Within ML-r2SCAN, PtAu<sub>2</sub>Al<sub>6</sub> in I4/mcm is found to have an imaginary dielectric function ε<sub>2</sub>(633 nm) of 5.3.
Within ML-r2SCAN, V<sub>2</sub>TaCu in Fm-3m is found to have an imaginary dielectric function ε<sub>2</sub>(633 nm) of 24.0.
Within ML-r2SCAN, Sc<sub>2</sub>AsP in P4/mmm is found to have an imaginary dielectric function ε<sub>2</sub>(633 nm) of 13.7.
Within ML-r2SCAN, Ca<sub>6</sub>Pd<sub>5</sub>Al in Immm is found to have an imaginary dielectric function ε<sub>2</sub>(633 nm) of 7.0.